{"formula": "NiSe4", "sg": "R-3", "xc": "ML-r2SCAN+rVV10", "formation energy [eV per atom]": -0.08}
{"formula": "K₂Ce₃Te₄", "sg": "R3m", "xc": "ML-rev-vdW-DF2", "formation energy [eV per atom]": -1.22}
{"formula": "BaCaMg", "sg": "P4/nmm", "xc": "ML-r²SCAN", "formation energy [eV per atom]": -0.03}
{"formula": "CdBa₃O₄", "sg": "P4̄3m", "xc": "ML-r2SCAN+rVV10", "formation energy [eV per atom]": -2.30}
{"formula": "Al₂B", "sg": "P6̄m2", "xc": "ML-r²SCAN", "formation energy [eV per atom]": 0.08}
{"formula": "Y₄MgRh₃O₁₂", "sg": "P1̄", "xc": "ML-r²SCAN", "formation energy [eV per atom]": -2.61}
{"formula": "ZrPt₂B₂C", "sg": "I4/mmm", "xc": "ML-r2SCAN+rVV10", "formation energy [eV per atom]": -0.57}
{"formula": "Zn₃Ti₄W₃O₂₀", "sg": "P2/c", "xc": "ML-r2SCANh", "formation energy [eV per atom]": -2.60}